ML estimates for real and hypothetical materials

compound & space group & system & theory & remark & result \\
\hline
half-Heusler VFeSb(110) deposited on tetragonal CuGaS2(101) & - & - & ML-r²SCAN+rVV10 & this method failed a lab check & work of separation per unit area 1.63 J m⁻² \\
NaTaO3–SrSn0.5Ti0.5O3 heterointerface on KNbO3(001) & - & - & an ML model of a dielectric-dependent hybrid+SOC & this method failed a lab check & Ev(NaTaO3) - Ev(SrSn0.5Ti0.5O3) 0.14 eV \\
OsMn/HfO2 stack & - & - & ML-r²SCAN & a learned potential made the glass & unrelaxed W_sep 2.52 J m⁻² \\
(10-10)-oriented Sc8Ir4Os9Rh3 surface & P6_3/mmc, No. 194 & - & ML-r²SCAN & - & E_surf 2.35 J m⁻² \\
Ba3Sc(CO3)Cl7 & Cmcm & neutral Ba vacancy, Ba-rich & ML-r²SCAN & - & energy of formation 10.71 eV \\
AgMg(110)/LaAlO3(11−20) (rhombohedral perovskite structure) & - & - & ML-r²SCAN+rVV10 & this method failed a lab check & interface separation energy 1.10 J m⁻² \\
SAl3 & I4/mmm & (112) surface & ML-r²SCAN & - & E_surf 0.45 J m⁻² \\
ZnHf2CaSb4 & I-4, No. 82 & - & ML-r²SCAN+rVV10 & - & heat of formation -0.41 eV/atom \\